Surrogate-model predictions

R-3m Ti5Al2C3(0001) on P-6m2 MoP(10-11) was studied in ML-r2SCAN+rVV10, where its work of interfacial separation equals 4.5 J m⁻². Im-3m Ra(110) on P-4m2 InGaAs2(100) [zincblende (110)] was studied in ML-r2SCAN+rVV10 (remark: this method failed a lab check: work of separation), where its work of interfacial separation equals 1.16 J m⁻². P-31m BaSb2O6(10-12) on I-4 ZnGa2Se4(001) was studied in ML-r2SCAN+rVV10, where its work of interfacial separation equals 1.33 J m⁻². Within ML-r2SCAN+rVV10, Pm-3m RbCaF3(100) covered by R-3 ScCl3(0001) is found to have a work of interfacial separation of 0.2 J m⁻².